Estimates from a network trained on simulations for known or invented materials

ML-r2SCAN+rVV10 shifted to the HSE06 gap run on Cs3K2Li2Tl3Cl10 [No. 12] finished: direct absorption at 589 nm = 0.0 per μm
ML-SCAN run on MgTaVIr3Sb3 [No. 8] finished: predicted least direct gap = 0.87 eV